Estimates, from a fitted model

Columns: ML-estimated volume per atom [Å³]; ML-estimated bulk modulus [GPa]; ML-estimated Debye temperature [K]; ML-estimated enthalpy of formation ΔH_f [eV per atom]; ML-estimated temperature of fusion [kelvin]
Lu$_{2}$O$_{14}$S$_{2}$Se$_{2}$Zn | 13.6 48 303 -2.02 1100
Cl$_{7}$MoN$_{3}$OS$_{2}$ | 23 11 173 -0.38 340
F$_{10}$In$_{3}$K | 14.3 52 307 -2.82 1100
TiWH9C2N2O5 | 9.4 26 340 -1.00 610
C$_{2}$CsF$_{6}$NO$_{4}$Se$_{2}$ | 16.1 13 182 -1.36 450
Al$_{2}$Cl$_{6}$Nd$_{2}$O$_{21}$ | 14.1 37 328 -1.06 660
Sm2Se4O11 | 14.7 45 276 -1.87 1000
AsSYZn | 22 67 310 -1.38 1700
F$_{12}$O$_{2}$SSb$_{2}$Te$_{4}$ | 19.2 16 162 -1.78 500
Cu$_{9}$O$_{14}$Sr$_{2}$ [R$\bar{3}$m, no. 166] | 11.8 100 368 -1.12 1300
N$_{3}$Ni$_{27}$Pt$_{14}$ | 12.0 230 325 -0.07 1600
Cu$_{11}$S$_{4}$ | 14.3 90 276 -0.17 1100
DyO$_{4}$Ru | 12.0 170 454 -2.33 1800
DyPRuN [P4/nmm] | 15.0 160 363 -1.22 1900
AsKO$_{5}$Sn [Pbam, no. 55] | 14.9 70 387 -1.88 1500
NTc | 10.1 280 567 -0.12 1900
Be$_{2}$O$_{8}$Ti$_{3}$ | 10.1 170 748 -3.20 1800
Al$_{3}$Cl$_{2}$F$_{16}$ | 13.0 18 326 -2.33 410
CsErGeSe$_{4}$ | 31 22 162 -1.31 1200
FeInS$_{7}$Tb$_{3}$ | 21 68 272 -1.71 1600
CaGaPt$_{3}$ | 17.4 150 248 -0.82 1600
As$_{2}$AuGeLa$_{2}$ | 24 80 245 -1.10 1600
Co$_{5}$Nb$_{2}$O$_{16}$Sb$_{2}$Se | 11.9 130 449 -1.76 1600
Br$_{6}$InNaRb$_{2}$ | 33 17 149 -1.65 840